Neural-network predictions for known or invented materials (not first-principles results)

According to ML-r2SCAN+rVV10, Cu3AsS4(110)/NaScO2(10-14) (remark: this method failed a lab check) has an ideal work of separation (W_sep) of 0.47 J m⁻².

According to ML-r2SCAN meta-GGA, CuHgZn2InS5 (P1) has an E_f of -0.68 eV/atom.

According to ML-r2SCAN with HSE06 band edges, Pb on Bi's site in AgBiS2 (R-3m) (in the growth that favours it most) (remark: further charges may be stable) has a formation energy for EF in the middle of the band gap of -0.04 eV.

At the ML-r2SCAN+rVV10 level, Hg5Cd12GeSe6S12 (#1) shows a shear modulus μ of 13.2 GPa.